# Properties predicted by machine learning for possibly hypothetical materials (not first-principles results)

crystal & space group & functional & hole mass (along c) [m_e] \\
\hline
YAgF4 & I41md & ML-r²SCAN & 6.7 \\
barium indium oxide & Imma & ML-r²SCAN & 0.71 \\
KCdCrCl$_{6}$ & P$\bar{3}$1c & ML-r²SCAN+U+rVV10 & 16.4 \\
KBaNbO$_{4}$ & I4mm & ML-r²SCAN & 5.3 \\
Hf(NH3)5(BH4)3 & P63 & ML-r²SCAN+rVV10 & 5.2 \\
Hg$_{3}$PSe$_{4}$Br & Cm & ML-r²SCAN+rVV10 & 0.76 \\
Li$_{2}$CaThS$_{4}$ & P$\bar{1}$ & ML-r²SCAN & 1.05 \\
Na$_{2}$AgCaBr$_{4}$ & Pmn2$_{1}$ & ML-r²SCAN+rVV10 & 3.2 \\
Sc$_{3}$AgSiTe$_{7}$ & P6$_{3}$ & ML-r²SCAN+rVV10 & 1.14 \\
Mg$_{6}$V$_{3}$GeN$_{10}$ & Cmce & ML-r²SCAN & 2.88 \\
CsAsSb2 & R-3m & ML-r²SCAN+rVV10 & 0.70 \\
Rb$_{3}$CaNi$_{2}$F$_{9}$ & P$\bar{3}$m1 & ML-r²SCAN+U & 17.4 \\
Np$_{4}$Br$_{4}$Cl$_{6}$O$_{5}$ & C2/m & ML-r²SCAN+rVV10 & 4.2 \\
AgNi2InS4 & P-1 & ML-r²SCAN & 2.36 \\
BaCa$_{2}$TiSe$_{3}$S$_{2}$ & P4$_{1}$ & ML-r²SCAN & 0.89 \\
SrCoF$_{5}$ & C2/c & ML-r²SCAN+U & 5.0 \\
Mg$_{2}$LaO(PO$_{4}$)$_{2}$ & P2/c & ML-r²SCAN+U & 5.3 \\
In10Bi3AuS20 & P-3m1 & ML-r²SCAN & 6.1 \\
Sr$_{2}$VN$_{3}$ & Cmc2$_{1}$ & ML-r²SCAN & 2.34 \\
Ti$_{3}$Si$_{2}$Ag$_{6}$GeO$_{15}$ & P6$_{3}$mc & ML-r²SCAN & 8.6 \\
SrMgAl2SnH6 & Cm & ML-r²SCAN+rVV10 & 0.63 \\
AgScS$_{2}$ & P6$_{3}$/mmc & ML-r²SCAN & 0.62 \\
ScVSi$_{2}$O$_{8}$ & I$\bar{4}$m2 & ML-r²SCAN & 4.8 \\
Sr$_{2}$SbAsS$_{5}$ & P6$_{1}$ & ML-r²SCAN+rVV10 & 0.86 \\